Machine-learning estimates, not calculations

Crystal & Functional & W$_{sep}$ [J/m2] \\
\hline
hexagonal Ta$_{2}$AlC(0001)/tetragonal MnPd(110) interface & estimated r2SCAN+rVV10 & 4.4 \\
orthorhombic YGe$_{3}$(010)/orthorhombic SrNbO$_{3}$(010) interface & estimated r2SCAN+rVV10 & 3 \\